These notes report only estimates from a machine-learned model of what the named methods would give, not calculations or measurements. Some random noise has been added.

Here the segregation energy for one Bi atom in place of a host Si atom at the boundary between Si(001) and a film of Zn (hcp) (remark: an idealized interface) is given by ML-estimated r2SCAN as -1.9 eV.
Entry for the N_i defect at the interface of Ti3Cu4 on Si(110) (remark: an idealized interface): ML-estimated r2SCAN segregation energy (dopant energy at the best interface site minus that inside the semiconductor) = about -2.6 eV.
For an interstitial O atom sitting between the TaAl3 film and the Ge(110) surface (remark: an idealized interface), ML-estimated r2SCAN gives the segregation energy as -3.4 eV.
Applied to one Sc atom in an interstitial position at the boundary between Ge(110) and a film of YSi (CrB type) (remark: an idealized interface), ML-estimated r2SCAN gives the interface segregation energy (referenced to the dopant inside the semiconductor, negative if the best interface site attracts it) as -1.7 eV.
We report the ML-estimated r2SCAN interface segregation energy for Pd on Si(110) with a substitutional B atom at the interface (remark: an idealized interface) as -0.8 eV.
[ML-estimated r2SCAN] The best-site segregation energy (interface minus semiconductor interior) for an interface between MgGa2 (relaxed from COD 1523559) and Si(111) containing one W atom in an interstitial position (remark: an idealized interface) is -1.8 eV.
This section concerns S on a host lattice site at an interface site in the ZrGe/Ge(001) stack (remark: an idealized interface), whose interfacial segregation energy (energy at the preferred interface site, taking the semiconductor interior as zero) in ML-estimated r2SCAN is -3.59 eV.
